Surrogate-model predictions for known or invented materials

With ML-HSE06+SOC, we obtain for the GaSb0.0625As0.9375–Al0.75In0.25P heterointerface, strained to GaAs (001) an estimated first layer's gap of 1.1 eV.
Calculations on the AlAs–Al0.125Ga0.875As0.25Sb0.75 heterointerface, strained to InP (001) with ML-HSE06+SOC yield an estimated first layer's gap of 1.6 eV.
Calculations on Zn0.5625Mg0.4375S0.3125Se0.6875/Al0.9375Ga0.0625As on Al0.3125Ga0.6875As(110) with ML-HSE06+SOC yield an estimated first layer's gap of 3.0 eV.
With ML-HSE06+SOC, we obtain for the Al0.9375Ga0.0625As0.9375Sb0.0625–Al0.1875Ga0.8125As0.5P0.375Sb0.125 heterointerface, strained to GaAs (110) an estimated first layer's gap of 1.8 eV.
With ML-HSE06+SOC, we obtain for the Al0.3125Ga0.6875As0.875Sb0.125–Al0.5Ga0.5As0.625Sb0.375 heterointerface, strained to In0.5Al0.5As (001) an estimated first layer's gap of 1.0 eV.
Calculations on GaAs/Hg0.5625Mg0.4375S on GaAs(001) with ML-HSE06+SOC yield an estimated first layer's gap of 1.3 eV.
With ML-HSE06+SOC, we obtain for MgS/GaN0.375Sb0.625 on InP(001) an estimated first layer's gap of 4.2 eV.
With ML-HSE06+SOC, we obtain for the GaSb–In0.75Al0.25As0.25P0.75 heterointerface, strained to InP (001) an estimated first layer's gap of 0.7 eV.
Calculations on the Al0.3125In0.6875As–CdS heterointerface, strained to InP (001) with ML-HSE06+SOC yield an estimated first layer's gap of 1.0 eV.
Calculations on the Ga0.875Al0.125As–Cd0.3125Hg0.6875S heterointerface, strained to GaAs (001) with ML-HSE06+SOC yield an estimated first layer's gap of 1.5 eV.
With ML-HSE06+SOC, we obtain for the Al0.0625Ga0.9375As0.375P0.625–In0.1875Al0.0625Ga0.75As0.625P0.375 heterointerface, strained to GaAs (110) an estimated first layer's gap of 1.7 eV.
Calculations on GaAs0.4375Sb0.5625/In0.6875Ga0.3125As on GaAs(001) with ML-HSE06+SOC yield an estimated first layer's gap of 0.8 eV.